1. orthorhombic Ca<sub>3</sub>HfRu<sub>7</sub>O<sub>18</sub> (Immm): ML-GW (G0W0 from HSE06) predicted E<sub>gap</sub> 0.81 eV
2. monoclinic NiSiB<sub>2</sub>O<sub>6</sub> (C2/c): ML-HSE06 predicted E<sub>gap</sub> 5.53 eV
3. trigonal KAlTiO<sub>4</sub> (P31c): ML-HSE06 predicted E<sub>gap</sub> 6.13 eV
4. cubic NaCrTeSe (F-43m): ML-HSE06 predicted E<sub>gap</sub> 0.82 eV